Surrogate-model predictions for possibly hypothetical materials (not simulated directly):

Task: estimate the ML-r2SCAN+rVV10 result for the (101) face of CaI₂ (calcium diiodide) (space group Pnma) (from the bulk band edges).
Answer: ionization potential 6.87 eV

Q: What does ML-r2SCAN with HSE06 band edges give for the Fe_{Lu} defect in LuBiO₃ (space group C2/c) (Δμ at the growth limit of lowest defect ΔHf) (remark: further charges may be stable)?
A: The defect formation energy E^f for a mid-gap Fermi level is 0.87 eV.

Task: estimate the ML-r2SCAN+rVV10 result for an InGaP₂(112) [zincblende (110)]/potassium niobate (010) stack (remark: this method failed a lab check).
Answer: work of separation per unit area 1.02 J/m2

Q: What does ML-DFT-r2SCAN give for a Cu₂FeGeS₄(101) slab (space group I-4)?
A: The ionization potential is 5.43 eV.

Task: estimate the ML-DFT-r2SCAN result for Ga3RhO6 (space group R3).
Answer: static k value 13.2

Task: estimate the ML-DFT-r2SCAN result for Cs4(CN)I3 (space group R3m).
Answer: hole effective mass 8.9 m_0

Task: estimate the ML-r2SCAN with hybrid band edges result for a-La₀.₅Ta₀.₅O₁.₂₂N₀.₅₂ in contact with gallium nitride (remark: a learned potential made the glass; this method failed a lab check).
Answer: electron barrier height 1.14 eV

Task: estimate the ML-DFT-r2SCAN result for Ba₂SrRe₂N₆ (space group C2/m).
Answer: electron effective mass m* 1.16 m_0